Predictions of a model fitted to DFT (not simulated directly):

Q: What does ML-DFT (r2SCAN) give for AgGa12AsO21 (I4cm)?
A: The m_h* is 8.7 m_e.